Estimates, from a fitted model

For each compound: ML-estimated band gap [eV]; ML-estimated thermal expansion coefficient [10⁻⁶/K]; ML-estimated volume per atom [Å³]
Cs3TlBi3AsSe8 is 0.9 24 33.4
Ag2PI3O11 is 3.2 23 14.66
Cd4Fe5RbSe12 is 0.80 13 25.6
BaZrS0.96Se2.04 (Pnma) is 1.4 13 26.9
DyIS is 3.5 16 32.8
Rb2SrGe2Br8 is 3.1 32 34.6
Ca2Zn2Sb2O is 1.0 16 21.6
CuAgP3O9 is 2.8 11 12.14
SrH2Mn2O4 is 3.1 14 11.18
RbAsPbO4 is 3.9 21 17.79
Ba2Y2O7 is 4.5 15 15.47
In4Se2.4Te0.6 is 0.65 17 28.1
RbBi3O5 is 2.7 18 19.03
EuAg2O2 is 1.8 14 16.21
Pb0.6Sn0.4IF is 2.5 25 26.7
NaSrTeO3F is 4.2 21 16.36
Hg2AsN3 is 1.3 9 15.46
Sb0.5V0.5TiRuO6 is 1.1 6.4 10.67
LiBa2InS4 is 3.2 15 25.7
K4Ge3Te9 is 1.0 27 35.9
Mg2TiNiTeO4 is 1.1 11 14.03
CsIn0.9Cu0.1Te2 is 1.5 26 40.9
Cu0.5GePd0.04Pb1.71S4 is 1.4 13 23.6
K3In3Sn7Se20 is 1.8 16 29.6